# Surrogate-model predictions

We ran ML-r2SCAN on the (0001) surface of Li4Sn (R-3m) and found that its r²SCAN adsorption energy of Cl is -2.39 eV.

When the (010) surface plane of Hf2MnC3 (#62) is calculated with ML-r2SCAN, the r²SCAN adsorption energy of H is -0.52 eV.

We ran an ML model of the study of adsorption in HSE06 (starting from r2SCAN's structures) on the (11-24) surface plane of HfIr3Au4 (#176) and found that its E_ads(S) from HSE06 is -2.09 eV.

We ran ML-BEEF-vdW, on RPBE's structures on the (10-10) surface plane of Al3PW8C4 (#194) and found that its adsorption energy ΔE_O calculated with the BEEF-vdW functional is -1.57 eV.